Neural-network predictions (not first-principles results)

When amorphous As44Si13Se25Te18 is calculated with an ML model of a learned potential, the specific mass is 4.2 g cm⁻³.
We ran an ML model of a learned potential on amorphous As12S83Si5 and found that its specific mass is 2.2 g cm⁻³.